ML-r²SCAN+rVV10 gives trigonal Ta2C(01-11) covered by cubic ScPt(110) (remark: this method failed a lab check) a work of separation of 3.2 J/m2.

ML-DFT (r2SCAN) predicts that a (2-1-11)-oriented Ce3 Li5 S28 Ti19 surface (P-3) has a vacuum work function of 3.7 eV.

ML-r²SCAN+rVV10 with HSE06 band edges predicts that rhombohedral KLaTe2(10-14) on a cubic GaAs(100) substrate, lattice match 2 has a valence band step from GaAs to KLaTe2 of -0.8 eV.

ML-HSE06+D3 predicts that Ba1 N2 Sn1 (I-42d) has an estimated electronic band gap of 2.5 eV.

ML-r²SCAN+U gives a (100)-oriented Cr1 K1 O7 P2 surface (P2/c) a valence band maximum below the vacuum level of 5.6 eV.

ML-DFT (r2SCAN) gives MnIn7Ga2P2Pt2 (P4/mmm) a plasma energy ħω_p of 4.2 eV.

ML-r²SCAN+D3 predicts that amorphous Si22Te54Se24 (remark: a learned potential made the glass) has a ΔE_form of -0.1 eV/atom.

ML-DFT (r2SCAN) gives a dilute Ag solute in beta-titanium a heat of solution with respect to the pure elemental solute of 0.2 eV.

ML-DFT (r2SCAN) predicts that Au4 Pt3 Rh1 Sr2 (P-4m2) has a plasma energy ħω_p of 3.1 eV.

ML-r²SCAN+rVV10 predicts that glassy Zn0.49Ge0.3W0.12Ga0.09O1.585 (remark: a learned potential made the glass) has a mass per unit volume of 5.4 g/cm3.

ML-DFT (r2SCAN) gives molybdenum containing dissolved cobalt at 600 kelvin a ΔG_seg (bulk → GB) of -1.1 eV.

ML-r²SCAN+rVV10 predicts that Al4 N2 Te3 (P21/c) has an effective mass of electrons of 0.7 m_e.

ML-r²SCAN with HSE06 band edges predicts that the VNi2/c-BN(110) metal-semiconductor junction (remark: this method failed a lab check) has a barrier height ΦBn of 3.1 eV.

ML-DFT (r2SCAN) gives Ca1 Sc1 Sn3 (Pbcm) an estimated electronic band gap of 0.0 eV.

ML-r²SCAN+rVV10 with HSE06 band edges gives a terbium atom occupying a silver lattice site in ordered AgGaTe1.5Se0.5 (C2) (in the growth that favours it most) (remark: further charges may be stable) a midgap formation energy of 2.6 eV.

ML-DFT (r2SCAN) gives a (010)-oriented Au2 Hg2 In1 Pd4 surface (Cmmm) a γ_surf of 0.7 J/m2.